trigonal Y3Co3Cu6Ni2Sn [P3m1] was studied in ML-r2SCAN, where its ρ equals 7.72 g cm⁻³.
Within ML-r2SCAN, Th7In3OsRu8 [P321] is found to have a ρ of 12.0 g cm⁻³.
Within ML-r2SCAN, monoclinic CuMg2Nb2O8 [C2/c] is found to have a ρ of 4.96 g cm⁻³.
tetragonal As3Pt4C4 [P4/mmm] was studied in ML-r2SCAN+rVV10, where its ρ equals 11.1 g cm⁻³.
monoclinic Ba2CeSnO6 [P2/m] was studied in ML-r2SCAN+U, where its ρ equals 6.67 g cm⁻³.
monoclinic RbLiVAgO4 [C2/m] was studied in ML-r2SCAN+rVV10, where its ρ equals 4.30 g cm⁻³.
orthorhombic SrMg12Au7 [Cccm] was studied in ML-r2SCAN+rVV10, where its ρ equals 7.10 g cm⁻³.
Within ML-r2SCAN, monoclinic LaGeB3W [C2] is found to have a ρ of 8.43 g cm⁻³.
orthorhombic CuFe3In2 [Cmmm] was studied in ML-r2SCAN, where its ρ equals 8.47 g cm⁻³.
hexagonal Y3Ga5Si [P-62m] was studied in ML-r2SCAN, where its ρ equals 5.93 g cm⁻³.
Within ML-r2SCAN+rVV10, tetragonal Sr4Zr6Ti3Si8Bi9 [P4mm] is found to have a ρ of 7.31 g cm⁻³.
Within ML-r2SCAN, tetragonal Pt3PbSn5 [P4/nmm] is found to have a ρ of 11.1 g cm⁻³.